Machine-learning estimates, not calculations

monoclinic HfO2 (P21/c), Ag on Hf's site next to Li on Hf's site by estimated HSE06 (remark: shallow levels aren't counted) -> -4/-5 thermodynamic level (from VBM) 2.64 eV
MgO (Fm-3m), complex of Cu at a site normally held by Mg and Br occupying one O site at nearest-neighbour separation by ML-HSE06 (remark: shallow levels aren't counted) -> transition level above valence band (+2/+1) 0.7 eV
zincite (ZnO), nearest-neighbor pair of a Cu atom occupying a Zn site and a Br_O substitution by ML-estimated HSE06 (remark: shallow levels aren't counted) -> transition level for +1/0 relative to the VBM 2.15 eV
α-Al2O3, nearest-neighbour configuration of a single F atom replacing O and Cd at a site normally held by Al by ML-estimated HSE06 (remark: shallow levels aren't counted) -> E(+2/+1) − E_VBM 0.04 eV
diamond, nearest-neighbor pair of Se in place of one C atom and a Ga atom occupying a C site by surrogate HSE06 (remark: shallow levels aren't counted) -> transition level above valence band (0/-1) 4.56 eV
zinc-blende CdTe, nearest-neighbour pair of interstitial Cr and Hf substituting for Cd by ML-HSE06 (remark: shallow levels aren't counted) -> thermodynamic charge transition level (+3/+2) from the valence band 0.24 eV
zinc-blende InP, P on In's site next to Sc on In's site by estimated HSE06 (remark: shallow levels aren't counted) -> +1/0 ionization level above the VBM 1.02 eV
zinc-blende GaSb (F-43m), As_Ga-Sr_Ga complex by estimated HSE06 (remark: shallow levels aren't counted) -> 0/-1 thermodynamic level (from VBM) 0.56 eV
alpha-quartz GeO₂ (No. 152), defect pair of a Cl interstitial and a vanadium interstitial by ML-predicted hybrid DFT (HSE06) (remark: shallow levels aren't counted) -> (2+/3+) thermodynamic transition level above the valence band edge 1.79 eV
bixbyite In2O3 (Ia-3), C_i-Cr_i complex by surrogate HSE06 (remark: shallow levels aren't counted) -> position of the +1/0 level above the VBM 2.49 eV
hexagonal La2O3 (P-3m1), vacancy of O next to interstitial Cl by ML-estimated HSE06 (remark: shallow levels aren't counted) -> energy of the +1/0 transition above the valence band top 4.37 eV
zircon, ZrSiO4, 1NN complex of substitutional Sr on the Si site with the Li interstitial by ML-HSE06 (remark: shallow levels aren't counted) -> transition level for 0/-1 relative to the VBM 1.86 eV
zinc-blende GaAs, nearest-neighbour pair of the V_Ga defect and La occupying one Ga site by ML-estimated HSE06 (remark: shallow levels aren't counted) -> energy of the 0/-1 transition above the valence band top 0.26 eV
α-GaN, nearest-neighbour configuration of Hf substituting for Ga and the Hf_Ga substitutional defect by estimated HSE06 (remark: shallow levels aren't counted) -> +2/+1 ionization level above the VBM 2.99 eV
4H-SiC (P63mc), S substituting for C beside Fe replacing a Si atom by ML-HSE06 (remark: shallow levels aren't counted) -> +1/0 level relative to the VBM 1.95 eV
zinc-blende SiGe (F-43m), Bi_Si-Br_Ge complex, an ordered alloy by ML-estimated HSE06 (remark: shallow levels aren't counted) -> location of ε(+2/+1) above the valence band edge 0.71 eV
cubic Sc2O3 (Ia-3), La_Sc-F_i pair by ML-estimated HSE06 (remark: shallow levels aren't counted) -> location of ε(0/-1) above the valence band edge 1.26 eV
β-Si3N4, one Si atom in place of a host N atom adjacent to the Sr_Si substitutional defect by surrogate HSE06 (remark: shallow levels aren't counted) -> 0/-1 thermodynamic level (from VBM) 2.89 eV
monoclinic ZrO2 (P21/c), complex of Si substituting for Zr and As at a site normally held by Zr at nearest-neighbour separation by estimated HSE06 (remark: shallow levels aren't counted) -> thermodynamic +2/+1 level above the valence band 0.63 eV
wurtzite AlN (P63mc), complex of Fe substituting for Al and Ge at an Al site by surrogate HSE06 (remark: shallow levels aren't counted) -> E(0/-2) − E_VBM 5.11 eV
2H-WS2, one Ta atom in place of a host W atom paired with substitutional Si on the S site at nearest-neighbour distance by ML-predicted HSE06 (remark: shallow levels aren't counted) -> transition level above valence band (0/-1) 0.39 eV
beta-Ga2O3 (C2/m), nearest-neighbor pair of a Fe_Ga substitution and a Fe_Ga substitution by surrogate HSE06 (remark: shallow levels aren't counted) -> +1/0 charge-state transition energy above the VBM 0.67 eV
bulk hexagonal BN, N on B's site next to interstitial Cl by ML-estimated HSE06 (remark: shallow levels aren't counted) -> position of the +1/0 level above the VBM 2.81 eV
anatase TiO2 (I41/amd), As_Ti-Y_Ti complex by ML-estimated HSE06 (remark: shallow levels aren't counted) -> ε(+1/0) referenced to the valence band edge 0.94 eV
zinc-blende BAs, complex of Ba on the B site and C on the As site by estimated HSE06 (remark: shallow levels aren't counted) -> position of the 0/-1 level above the VBM 1 eV
HfSiO4 (I41/amd), empty O lattice site paired with Br at a site normally held by O at nearest-neighbour distance by ML-predicted HSE06 (remark: shallow levels aren't counted) -> position of the +3/+1 level above the VBM 3.03 eV
HfZrO4 (Pc), Ge on the Hf sublattice with Al occupying one Zr site as its nearest neighbour, an ordered alloy by ML-HSE06 (remark: shallow levels aren't counted) -> energy of the +1/0 transition above the valence band top 0.81 eV
rutile O2Sn (P42/mnm), vanadium in an interstitial position paired with a P-for-O substitution by ML-predicted HSE06 (remark: shallow levels aren't counted) -> transition level above valence band (+1/0) 2.69 eV
wurtzite BeO (P63mc), Hf substituting for Be paired with an extra, interstitial Fe atom by ML-estimated HSE06 (remark: shallow levels aren't counted) -> thermodynamic -1/-2 level above the valence band 8.37 eV
crystalline InGaZnO4, with Ga and Zn ordered in rows, Ge occupying one Zn site and the Te_O substitutional defect side by side by estimated HSE06 (remark: shallow levels aren't counted) -> position of the +4/+2 level above the VBM 0.46 eV
zinc-blende AlAs, vacancy of As next to interstitial Co by ML-predicted HSE06 (remark: shallow levels aren't counted) -> (+2/+1) level measured from the valence band maximum 0.72 eV
silicon, one Sb atom in place of a host Si atom next to Li on the Si sublattice by ML-predicted HSE06 (remark: shallow levels aren't counted) -> location of ε(+1/0) above the valence band edge 0.08 eV